Estimates, from a fitted model

# ML-estimated band gap [electron-volts]; ML-estimated enthalpy of formation [eV/atom]; ML-estimated atomic volume Ω [Å³ per atom]; ML-estimated linear thermal expansivity [10⁻⁶/K]; ML-estimated Debye temperature [K]
Sr2Zn0.96Ni0.04O2Cl2, 3.35 -2.66 18.09 18 319
Zn4SrTe5, 1.78 -0.81 29.0 15 200
LiIn(ClO3)4, 6.25 -0.46 14.63 37 247
Sc0.6Ga0.4Ta2NO5, 3.09 -2.81 11.27 5.9 468
Ge0.2Sn0.8S, 1.28 -0.49 23.9 14 223
IF, 2.18 -0.87 25.2 42 138
Mn0.2Pb0.8O, 2.09 -1.30 18.26 16 189
Ru2FeCaO6, 0.31 -1.73 10.73 9 467
In1.17Sb0.83Te3, 0.50 -0.25 31.9 18 154
CsInSn1.6Ge0.4S6, 2.59 -0.80 27.9 15 199
Rb2DyCu3Te4, 1.24 -0.87 28.6 23 172
Sb2Te2.84S0.16, 0.34 -0.13 31.6 17 166
GaBi2Se4Cl, 1.14 -0.57 26.4 16 181
FeAu3O5.52Se0.48, 1.33 -0.60 13.87 9 240
CdAgCl3, 4.01 -1.06 23.4 25 162
Tb3CoGaTe7, 0.44 -1.10 28.3 12 199